Estimates for ideal, clean interfaces

| Compound | Method | Work of separation [J/m²] |
|---|---|---|
| TaMoN(001) covered by RuB$_{2}$(001) | ML-predicted r2SCAN+rVV10 | 2.28 |
| Cu$_{3}$Al(100) covered by CoSi$_{2}$(110) | ML-predicted r2SCAN+rVV10 | 3.17 |